Predictions of a model fitted to DFT for real and hypothetical materials.

Compound; Space group; Functional; Remark; Result
SrMnGe2; P21/m; ML-r2SCAN; -; shear modulus 33 GPa
TlEuFeSe3; P2_1/c, #14; ML-HSE06; -; predicted energy band gap 0.9 eV
AgHg2BTe4(01-12) slab; R3, #146; ML-r2SCAN; -; ionization potential (IP) 5.1 eV
In0.9375Al0.0625P/GaAs0.375Sb0.625 on InP(001); -; ML-HSE06 + SOC; this method failed a lab check; conduction band offset Ec(GaAs0.375Sb0.625) − Ec(In0.9375Al0.0625P) 0.1 eV
W2Si3O12(02-1) slab; P1, #1; an ML model of the study of adsorption in HSE06 (starting from r2SCAN's structures); -; H adsorption energy (HSE06) -1.2 eV
Pt5Al; Pnma; ML-PBEsol; -; electron-phonon resistivity at 300 K 32 uOhm cm
amorphous TiAlHfOx (Ti:Al:Hf = 64:27:9); -; ML-r2SCAN+rVV10; a learned potential made the glass; gravimetric density 4.4 g/cc
Sr4P2O(001) covered by PdSe2(001); -; ML-r2SCAN+rVV10; this method failed a lab check; work of interfacial separation 0.7 J/m²